ML-r2SCAN+rVV10 predicts that monoclinic Cs6K2Rb4Na11I23 (#3) has a predicted VBM–CBM gap of 4.11 eV. ML-DFT (r2SCAN) gives tetragonal MnCu3BiSb (#99) a formation energy of 0.02 eV per atom.